# A fitted model's guesses for materials that may not exist (not first-principles results)

We ran ML-r2SCAN+rVV10 on RbEu2I5 in P2_1/c and found that its energy of the next same-spin conduction band above the lowest conduction band is 0.05 eV.

We ran ML-r2SCAN+U+rVV10 on VI3 in P-1 and found that its energy of the next same-spin conduction band above the lowest conduction band is 0.03 eV.

We ran ML-DFT (r2SCAN) on BaEu(SO4)2 in C2/m and found that its energy of the next same-spin conduction band above the lowest conduction band is 1.04 eV.

We ran ML-r2SCAN+U+rVV10 on CuBe3O4 in I-42m and found that its energy of the next same-spin conduction band above the lowest conduction band is 1.68 eV.

We ran ML-DFT (r2SCAN) on Yb2CuGe4O12 in P-1 and found that its energy of the next same-spin conduction band above the lowest conduction band is 0.15 eV.

We ran ML-r2SCAN+rVV10 on Rb2Cr2Ge2Pd2S9 in P21/m and found that its energy of the next same-spin conduction band above the lowest conduction band is 0.05 eV.

When Sr5Co2N6 in C2/c is calculated with ML-DFT (r2SCAN), the energy of the next same-spin conduction band above the lowest conduction band is 0.02 eV.

We ran ML-r2SCAN+U on Mn4CrF10 in R-3m and found that its energy of the next same-spin conduction band above the lowest conduction band is 0.82 eV.

We ran ML-r2SCAN+U on YMo2SbO9 in C2/c and found that its energy of the next same-spin conduction band above the lowest conduction band is 0.01 eV.

When V(P4H6N8)(N3)2 in P-1 is calculated with ML-r2SCAN+rVV10, the energy of the next same-spin conduction band above the lowest conduction band is 0.16 eV.

When LiVPO4 in Cmcm is calculated with ML-r2SCAN+U, the energy of the next same-spin conduction band above the lowest conduction band is 0.15 eV.

When TlPuF4 in P4/mmm is calculated with ML-DFT (r2SCAN), the energy of the next same-spin conduction band above the lowest conduction band is 0.08 eV.

We ran ML-r2SCAN+U on ZnNiF4 in Cmmm and found that its energy of the next same-spin conduction band above the lowest conduction band is 0.72 eV.

We ran ML-r2SCAN+U on MnMoO4 in P3_121 and found that its energy of the next same-spin conduction band above the lowest conduction band is 0.00 eV.

When Tb2CoMnO6 in P21/c is calculated with ML-r2SCAN+U, the energy of the next same-spin conduction band above the lowest conduction band is 0.01 eV.

We ran ML-DFT (r2SCAN) on Er2CuGe4O12 in P-1 and found that its energy of the next same-spin conduction band above the lowest conduction band is 1.57 eV.